# Estimates from a network trained on simulations for possibly hypothetical materials

ML-r2SCAN gives amorphous SiO2/HfO2 with an oxide layer of 75% Be and 25% Ga (remark: a learned potential made the glass; this method failed a lab check; the HfO2 is largely crystalline) a shift in threshold voltage of 0.136 V.